Estimates, from a fitted model

Columns: ML-estimated shear modulus [GPa]; ML-estimated melting point [kelvin]; ML-estimated linear thermal expansion coefficient [ppm/°C]; ML-estimated Debye temperature Θ_D [K]
Sm<sub>0.08</sub>Er<sub>3.92</sub>Ga<sub>12</sub>Fe<sub>0.67</sub>: 49.7 1262 17.0 309
CoTaO4: 99 2003 5.2 496
Li3Mg2F7: 40.8 1105 19.6 599
LiCe<sub>3</sub>Ni<sub>6</sub>Ge<sub>8</sub>: 53 1431 14.2 322
Ce<sub>3</sub>TiO<sub>8</sub>: 74 2481 10.1 450
cubic Al<sub>0.72</sub>Si<sub>0.08</sub>Fe<sub>6.32</sub>W<sub>0.88</sub> (Pm-3m): 81 1586 10.4 408
MnSbGa<sub>2</sub>: 31.6 781 17.2 245
Br<sub>3</sub>CaK: 9.7 916 32.5 176
Ba2PdCl6: 11.1 965 25.9 184
HfInPd<sub>4</sub>: 54 1651 12.1 248
Sm2Zr0.4Ru1.6O7: 73 1950 7.5 457
La<sub>0.15</sub>Zr<sub>0.85</sub>O<sub>1.971</sub>: 78 2302 8.2 516
Ta<sub>5</sub>Ti<sub>4</sub>: 34.6 1944 7.2 204
K<sub>3</sub>Zr<sub>3</sub>ZnF<sub>17</sub>: 20.6 907 18.5 309
Rb2NaSeBrCl6: 7.4 688 40.2 167
Yb<sub>7</sub>Ta<sub>3</sub>Ga<sub>18</sub>Ni<sub>3</sub>Pd<sub>6</sub>: 45.6 1291 13.6 260
Al0.8Rh3.792Co2.528W0.88: 122 1750 10.1 433
SrSc<sub>2</sub>: 16.4 1225 15.3 241
Ho<sub>0.9</sub>Er<sub>0.1</sub>: 26.4 1615 10.7 184
NdYbS<sub>3</sub>: 35.8 1824 11.8 273
Al1.88Cr0.12O3: 134 2229 6.4 924
HfC6: 128 2254 5.3 567
Ba<sub>3</sub>Y<sub>2</sub>H<sub>4</sub>WO<sub>11</sub>: 32.0 1332 13.1 316
CsBiPd<sub>2</sub>O<sub>4</sub>: 19.1 1229 15.3 200